Machine-learning estimates, not calculations

[ML-estimated r²SCAN+rVV10] tetragonal TaP(001) on an antiperovskite K3AuO(110) substrate (remark: this method failed a lab check: work of separation): ideal work of separation = 1.75 J/m²
[ML-estimated r²SCAN+rVV10] P4/nmm CuMnAs(100) on Pnma MoO3(100) (remark: this method failed a lab check: work of separation): ideal work of separation = 1.38 J/m²
[ML-estimated r²SCAN+rVV10] orthorhombic SrHfO3(010) on a tetragonal CaHI(001) substrate: ideal work of separation = 0.4 J/m²
[ML-estimated r²SCAN+rVV10] Pm-3m ZrIr3(111) on R3m MoS2(0001) (remark: this method failed a lab check: work of separation): ideal work of separation = 1.86 J/m²
[ML-estimated r²SCAN+rVV10] cubic KCl(100) on a tetragonal CsAgO(110) substrate: ideal work of separation = 0.25 J/m²
[ML-estimated r²SCAN+rVV10] hexagonal NbSe2(0001) on a tetragonal Cs2HgO2(001) substrate (remark: this method failed a lab check: work of separation): ideal work of separation = 0.36 J/m²
[ML-estimated r²SCAN+rVV10] Fm-3m Cu(111) on Pm-3m ZrIr3(110): ideal work of separation = 3.89 J/m²
[ML-estimated r²SCAN+rVV10] hexagonal NbN(10-10) on a tetragonal YB4(100) substrate: ideal work of separation = 2.14 J/m²
[ML-estimated r²SCAN+rVV10] B2 ErMg(111) on a rutile IrO2(110) substrate: ideal work of separation = 5.3 J/m²
[ML-estimated r²SCAN+rVV10] antiperovskite Ti3InN(100) on a tetragonal WSi2(101) substrate: ideal work of separation = 3.52 J/m²
[ML-estimated r²SCAN+rVV10] monoclinic Pt5Se4(001) on a hexagonal Hf(10-11) substrate: ideal work of separation = 3.35 J/m²
[ML-estimated r²SCAN+rVV10] cubic InP(100) on a cubic Li2S(110) substrate: ideal work of separation = 0.62 J/m²
[ML-estimated r²SCAN+rVV10] vacancy-ordered double perovskite Cs2ZrCl6(100) on a scheelite CaWO4(001) substrate: ideal work of separation = 0.24 J/m²
[ML-estimated r²SCAN+rVV10] P63/mcm Hf5Ge3(10-10) on Pnma Ir2Si(100): ideal work of separation = 5.66 J/m²
[ML-estimated r²SCAN+rVV10] trigonal NiTe2(0001) on a cubic Pd3Sn(111) substrate: ideal work of separation = 1.45 J/m²
[ML-estimated r²SCAN+rVV10] P42/mnm RuO2(101) on Fm-3m Au(111): ideal work of separation = 1.02 J/m²
[ML-estimated r²SCAN+rVV10] cementite-type Cr3C(011) on a cubic LaNi2(100) substrate: ideal work of separation = 3.6 J/m²
[ML-estimated r²SCAN+rVV10] cubic LuMg(110) on a rhombohedral Ti5Al2C3(0001) substrate: ideal work of separation = 2.94 J/m²
[ML-estimated r²SCAN+rVV10] Fm-3m KF(100) on R-3 YI3(0001): ideal work of separation = 0.16 J/m²
[ML-estimated r²SCAN+rVV10] hexagonal ZrNi3(10-10) on an orthorhombic ZrSi(010) substrate: ideal work of separation = 4.07 J/m²
[ML-estimated r²SCAN+rVV10] cubic ScAs(100) on a cation-ordered rock-salt Li3NbO4(100) substrate (remark: this method failed a lab check: work of separation): ideal work of separation = 0.73 J/m²
[ML-estimated r²SCAN+rVV10] Pm-3n Mo3Ga(110) on P-6m2 NbN(10-10): ideal work of separation = 3.46 J/m²
[ML-estimated r²SCAN+rVV10] cubic TiC(100) on a rock-salt ThP(100) substrate: ideal work of separation = 1.45 J/m²
[ML-estimated r²SCAN+rVV10] cubic TiN(100) on a tetragonal CsN3(112) substrate (remark: this method failed a lab check: work of separation): ideal work of separation = 1.12 J/m²